Learned estimates of DFT results for real and hypothetical materials (not first-principles results):

We ran ML-HSE06 hybrid DFT on tetragonal In₂Hg₂Te in P4̄m2, #115 and found that its predicted E_gap is 0.00 eV. We ran ML-HSEsol on monoclinic ZnHg₁₆Mg₇Se₁₆S₈ in Pm, #6 and found that its predicted E_gap is 1.02 eV. When orthorhombic Ti₂BiO₄N in Cmcm, #63 is calculated with ML-HSE06 hybrid DFT, the predicted E_gap is 2.55 eV. When orthorhombic Al₂CuSr₂ in Immm, #71 is calculated with ML-HSE06 hybrid DFT, the predicted E_gap is 0.00 eV. We ran ML-HSE06 hybrid DFT on Nb2S3F in R3 and found that its predicted E_gap is 0.19 eV. We ran ML-GW (G₀W₀@r2SCAN) on orthorhombic Cd₂MgS₃ in Pmn2₁, #31 and found that its predicted E_gap is 3.40 eV. We ran ML-HSE06 hybrid DFT on Li2AgHgF8 in P-1 and found that its predicted E_gap is 2.39 eV. We ran ML-HSE06 hybrid DFT on triclinic GaSiO₃ in P1̄, #2 and found that its predicted E_gap is 4.73 eV. We ran ML-HSE06 hybrid DFT on monoclinic Pr₃P₃N₈ in P2₁/c, #14 (remark: 4f levels left out) and found that its predicted E_gap is 3.56 eV. We ran ML-HSE06 hybrid DFT on rhombohedral scandium(III) sulfide in R3̄c, #167 and found that its predicted E_gap is 2.65 eV. We ran ML-HSE06 hybrid DFT on monoclinic CrNiTe₄ in P2/m, #10 and found that its predicted E_gap is 0.00 eV. When Ca4TiSn3O12 in P4/mmm is calculated with ML-HSE06 hybrid DFT, the predicted E_gap is 4.36 eV. When monoclinic Mn₂CuS₄ in P2/m, #10 is calculated with ML-HSE06 hybrid DFT, the predicted E_gap is 0.00 eV. We ran ML-HSE06 hybrid DFT on monoclinic BaKF₄ in C2/c, #15 and found that its predicted E_gap is 2.83 eV. We ran ML-HSE06 with spin-orbit coupling on orthorhombic ordered Hg₀.₂₅Zn₀.₇₅Te in Pmn2₁, #31 and found that its predicted E_gap is 1.41 eV. We ran ML-GW (G₀W₀@r2SCAN) on triclinic CdNdFrS₂Te in P1̄, #2 (remark: 4f levels left out) and found that its predicted E_gap is 3.33 eV. When triclinic Al₄In₄NiZnF₃₀ in P1̄, #2 is calculated with ML-HSE06 hybrid DFT, the predicted E_gap is 3.36 eV. We ran ML-HSE06 hybrid DFT on triclinic calcium pyroarsenate in P1̄, #2 and found that its predicted E_gap is 5.45 eV. We ran ML-HSE06 hybrid DFT on tetragonal CuZnS₂ in I4̄2d, #122 and found that its predicted E_gap is 0.00 eV. When orthorhombic TlCsP₂S₆ in Pmmn, #59 is calculated with ML-HSE06 hybrid DFT, the predicted E_gap is 3.08 eV. We ran ML-HSE06 hybrid DFT on orthorhombic Pb₂GeO₆ in Pnnm, #58 and found that its predicted E_gap is 0.90 eV. We ran ML-HSE06 hybrid DFT on Na9GdSi4S12 in P-1 and found that its predicted E_gap is 3.58 eV. We ran ML-HSE06 hybrid DFT on trigonal V₁₆SnS₂₄ in P3̄1m, #162 and found that its predicted E_gap is 0.19 eV. When monoclinic ZrPtCa₂O₆ in P2₁/c, #14 is calculated with ML-HSE06 hybrid DFT, the predicted E_gap is 3.35 eV.